Estimates from a network trained on simulations for real and hypothetical materials (not simulated directly):

Calculations on SrMg5As4 (P-3m1) (at 300 K) with ML-r2SCAN yield an isotopically pure lattice thermal conductivity of 1.93 W/(m K).

With ML-r²SCAN+rVV10, we obtain for the B6O (0001)/MgB4 (100) interface (remark: this method failed a lab check) a work of separation of 2.64 J/m².

With ML-r2SCAN, we obtain for Mo3TiN2 (Pc) a formation energy of -0.77 eV/atom.

With ML-HSE06, we obtain for SrI2·6H2O (P321) a predicted band gap of 4.58 eV.

With ML-r2SCAN, we obtain for crystalline Nb3Pd on an a-SiO2 substrate (remark: a learned potential made the glass; this method failed a lab check) an effective work function of 4.11 eV.

With ML-HSE06, we obtain for Be substituting for B in Na2RbBO3 (Pmmn) (remark: further charges may be stable) a transition level above valence band (0/-1) of 1.50 eV.

Calculations on dilute-limit Ga incorporation in A15 Ta with ML-r2SCAN yield a heat of solution from its element of -0.59 eV.

Calculations on Fd-3m ZnCr2O4(100) on R-3m RbSmS2(0001) with ML-r²SCAN+rVV10 (remark: this method failed a lab check) yield a work of separation of 0.62 J/m².